# A fitted model's guesses for materials that may not exist

Calculations on RuSi (Pm-3m) with ML-r2SCAN meta-GGA yield a bulk modulus B of 281 GPa.
With ML-RPBE, we obtain for a (0001)-oriented surface of Na5Te3 (R-3m, no. 166) a RPBE-calculated nitrogen adsorption energy ΔE_N* of 2.43 eV.